Machine-learning estimates, not calculations

| crystal | method | remark | work of separation [J/m²] |
|---|---|---|---|
| Pnma PrScO3(101) on F-43m GaP(100) | estimated r2SCAN+rVV10 | - | 1.66 |
| Cu(001) on N-ended TaN(11−21) (ε-TaN structure) | estimated r2SCAN+rVV10 | this method has passed no lab check, and failed one on pairs that react | 2.46 |
| Pt (100) on top of Cs2Se3 (110) | estimated r2SCAN+rVV10 | this method failed a lab check: work of separation | 1.39 |
| Pt2Te3 (0001) on top of Ti2C (111) | estimated r2SCAN+rVV10 | - | 2.61 |
| HfW2 (100) on top of YRh2 (100) | estimated r2SCAN+rVV10 | - | 5.89 |
| Cmme Pb2OClF(001) on Pa-3 PtAs2(100) | estimated r2SCAN+rVV10 | - | 0.66 |
| interface between Sr (111) and Sc-terminated ScB2 (11−21) | estimated r2SCAN+rVV10 | this method has passed no lab check, and failed one on pairs that react | 1.13 |
| Ce(111) on PdSi(111) (MnP structure) | estimated r2SCAN+rVV10 | this method has passed no lab check, and failed one on pairs that react | 2.95 |